These calculated values have been blurred a little, so none is exact.

[approximate DFT-HSE06] The binding energy (positive if they attract) (between neutral defects) for a defect pair of Si incorporated on the Ga sublattice and Se incorporated on the As sublattice in zinc-blende AsGa is 0.15 eV.
Applied to a Rh(111) coating on YAlO3(100) (remark: this method failed a lab check: a work of adhesion's change between two substrates), approximate r²SCAN+rVV10 gives the work of separation as 1.4 J/m².
Property: binding energy (positive if they attract) (between neutral defects); system: a defect pair of a vacancy on the La sublattice and Si incorporated on the La sublattice in hexagonal La2O3 (P-3m1, no. 164) (remark: the host may rearrange around Si_La–v_La(0); Si_La–v_La can rearrange into a lower defect; the host may rearrange around v_La(0)); approximate DFT-HSE06 value: about 4.40 eV.
The value we adopt for the approximate DFT-HSE06 segregation energy (from the interior of In0.25Ga0.75N) of S replacing N at the interface between In0.25Ga0.75N and the GaN(0001) substrate (sheet concentration of 2.85×10¹⁴ atoms/cm²) is about -0.1 eV.
The approximate dielectric-dependent hybrid + SOC data give the hole barrier from the first layer into the second for the Ba0.5Sr0.5Zr0.75Hf0.25O3/Ba0.5Ca0.5Zr0.75Ge0.25O3 interface grown on Ba0.5Sr0.5Zr0.75Hf0.25O3(001) as 0.18 eV.
For a defect pair of Mg incorporated on the Ga sublattice and Mg incorporated on the Ga sublattice in monoclinic Ga2O3, the approximate DFT-r2SCAN transition level above valence band (+1/0) is about -0.3 eV.
The value we adopt for the approximate r²SCAN+rVV10 unrelaxed work of separation of the Os(0001)/1L antimonene junction is 2.15 J/m².
Approximate DFT-HSE06 | N on O's site next to interstitial H in alpha-SnO (P4/nmm) | binding energy (positive if they attract) (between neutral defects) | about 1.29 eV
With the approximate r²SCAN+rVV10 with HSE06 band edges functional, the hole barrier from the lower sheet into the upper for WTeS on MoSe2 (remark: this method failed a lab check: barrier for holes) works out to about 0.21 eV.
The approximate r²SCAN+rVV10 with HSE06 band edges data give the hole barrier from the lower sheet into the upper for HgI2 on In2Se3-tet (remark: this method failed a lab check: barrier for holes) as about 0.60 eV.
Approximate DFT-HSE06 predicts the transition level above valence band (0/-2) for a defect pair of a K interstitial defect and Al incorporated on the Si sublattice in α-quartz O2Si (P3_221, no. 154) (remark: the host may rearrange around Al_Si–K_i(-2); some electrons of Al_Si–K_i(-2) may be the host's own) to be 6.95 eV.
For a system consisting of a defect pair of a vacancy on the O sublattice and Li incorporated on the Be sublattice in α-BeO (remark: Li_Be–v_O(-3) is lower with its parts further apart; some electrons of Li_Be–v_O(-4) may be the host's own; Li_Be–v_O(-4) has rearranged away from the named sites; Li_Be–v_O(-4) may not be converged), the approximate DFT-r2SCAN transition level above valence band (-3/-4) is about 8.65 eV.
Approximate r²SCAN+rVV10 with HSE06 band edges predicts the hole barrier for hexagonal SrPd5(10-10)/SiC(110) (F-43m) (remark: this method failed a lab check: a barrier's change between two metals on one substrate) to be 1.56 eV.
Result for Mg on Ga's site next to interstitial F in wurtzite GaN (P63mc) (remark: Mg_Ga–F_i can rearrange into a lower defect; F_i can rearrange into a lower defect), approximate DFT-HSE06 level, binding energy (positive if they attract) (between neutral defects): about 2.25 eV.
[approximate DFT-r2SCAN] The transition level above valence band (0/-1) for a defect pair of Sc incorporated on the Hf sublattice and F incorporated on the O sublattice in ordered Hf0.5Zr0.5O2 (Pc, no. 7, chemically ordered alloy) is 4.56 eV.
The approximate DFT-HSE06 functional places the segregation energy (from the interior of GaAs) for F_i at the In0.25Ga0.75As/GaAs(001) heterointerface (sheet concentration of 1.56×10¹⁴ atoms/cm²) at about -0.1 eV.
